* ZrGeTeS₃ [Cmc2₁, No. 36]: ML-r²SCAN+rVV10 phonon contribution to the Helmholtz free energy (T = 600 K) -135 meV/atom
* Na₂GaSO₄F₃ [Pbcn, No. 60]: ML-r2SCAN phonon contribution to the Helmholtz free energy (T = 600 K) -47 meV/atom
* CuLa₃SiS₇ [P6₃, No. 173]: ML-r2SCAN phonon contribution to the Helmholtz free energy (T = 600 K) -130 meV/atom
* oxygen (O) [Cmce, No. 64]: ML-r2SCAN phonon contribution to the Helmholtz free energy (T = 600 K) -21 meV/atom
* Bi₄AgSe₆F [C2, No. 5]: ML-r²SCAN+rVV10 phonon contribution to the Helmholtz free energy (T = 600 K) -237 meV/atom
* HfBi₂CaO₆ [R3, No. 146]: ML-r2SCAN phonon contribution to the Helmholtz free energy (T = 600 K) -95 meV/atom
* Ga₁₂Ge₃P₆Se₂S [R3̄, No. 148]: ML-r²SCAN+rVV10 phonon contribution to the Helmholtz free energy (T = 600 K) -130 meV/atom
* CoMn₃MgTe₂O₁₄ [P312, No. 149]: ML-r²SCAN+U phonon contribution to the Helmholtz free energy (T = 600 K) -10 meV/atom
* K5Zr2F13 [C2/m]: ML-r2SCAN phonon contribution to the Helmholtz free energy (T = 600 K) -118 meV/atom
* NaScC₂N₂ [C2/c, No. 15]: ML-r2SCAN phonon contribution to the Helmholtz free energy (T = 600 K) -27 meV/atom
* SrInAlS4 [P4/nbm]: ML-r2SCAN phonon contribution to the Helmholtz free energy (T = 600 K) -131 meV/atom
* SnMnRb₂SO₃ [C2/m, No. 12]: ML-r²SCAN+rVV10 phonon contribution to the Helmholtz free energy (T = 600 K) -131 meV/atom
* IrBa₂O₄ [P4/mmm, No. 123]: ML-r2SCAN phonon contribution to the Helmholtz free energy (T = 600 K) -120 meV/atom
* Th₂La₂O₇ [Fd3̄m, No. 227]: ML-r2SCAN phonon contribution to the Helmholtz free energy (T = 600 K) -93 meV/atom
* SnGaPt₂Zr₂ [I4̄2d, No. 122]: ML-r2SCAN phonon contribution to the Helmholtz free energy (T = 600 K) -174 meV/atom
* Ru₅ZnCa₃O₁₄ [P321, No. 150]: ML-r2SCAN phonon contribution to the Helmholtz free energy (T = 600 K) -49 meV/atom